Sr3Ga2GeZn (No. 44) | ML-r²SCAN | shear modulus G 29.2 GPa
LiSr5SiSe5 (No. 8) | ML-r²SCAN | shear modulus G 24.1 GPa
Sr3Mg2Au7 (No. 166) | ML-r²SCAN | shear modulus G 22.4 GPa
ReIr3 (No. 194) | ML-r²SCAN | shear modulus G 192 GPa
Rb3Ag3P2 (No. 129) | ML-r²SCAN | shear modulus G 10.9 GPa
RbAlSn2Ge3 (No. 131) | ML-r2SCAN+rVV10 | shear modulus G 28.3 GPa
TlSnI4 (No. 1) | ML-r²SCAN | shear modulus G 3.60 GPa
C16H11N4O3Re (No. 2) | ML-r2SCAN+rVV10 | shear modulus G 5.8 GPa
BaSrIn4 (No. 187) | ML-r²SCAN | shear modulus G 26.4 GPa
V3Zn3Ir21Os3Pd2W4 (No. 107) | ML-r²SCAN | shear modulus G 170 GPa
Ca4Al2Ga27Pt9 (Pm) | ML-r²SCAN | shear modulus G 48.4 GPa
gamma-barium metaphosphate | ML-r²SCAN | shear modulus G 24.8 GPa
Zr2Sc4TaVMo5N7 (No. 123) | ML-r²SCAN | shear modulus G 149 GPa
Nd2Ni12P7 (P-6) | ML-r²SCAN | shear modulus G 75 GPa
LiYb(BF4)4 (No. 15) | ML-r²SCAN | shear modulus G 12.6 GPa
HgSnAs2 (No. 122) | ML-r²SCAN | shear modulus G 24.1 GPa
PtIn32As7Ge24 (No. 35) | ML-r2SCAN+rVV10 | shear modulus G 27.1 GPa
La3RhO (No. 62) | ML-r²SCAN | shear modulus G 22.9 GPa
La2GdHfO5N (No. 36) | ML-r²SCAN | shear modulus G 56 GPa
Ta2CrW (No. 189) | ML-r²SCAN | shear modulus G 83 GPa
Li4C4Bi (No. 164) | ML-r2SCAN+rVV10 | shear modulus G 39.7 GPa
Sc2NbZn (P4/mmm) | ML-r²SCAN | shear modulus G 37.5 GPa
Na2Li2P2O7 (No. 19) | ML-r²SCAN | shear modulus G 27.7 GPa
NiRhPdAl (No. 216) | ML-GGA-PBEsol | shear modulus G 66 GPa
Ca5AgSe4 (No. 71) | ML-GGA-PBEsol | shear modulus G 27.8 GPa
TaGa16Bi8As8Au (No. 109) | ML-r2SCAN+rVV10 | shear modulus G 29.1 GPa
Y2Al11Mo11C5 (No. 69) | ML-r²SCAN | shear modulus G 102 GPa
LiNi2B2 (P4/mbm) | ML-r²SCAN | shear modulus G 100 GPa
Ni2Pd6S10O3 (No. 166) | ML-r2SCAN+U | shear modulus G 24.1 GPa
Ta6NiOs (No. 200) | ML-r²SCAN | shear modulus G 111 GPa
TlSi5 (No. 65) | ML-GGA-PBEsol | shear modulus G 32.7 GPa
Sr2MnTiO6 (P4/mmm) | ML-r2SCAN+U | shear modulus G 127 GPa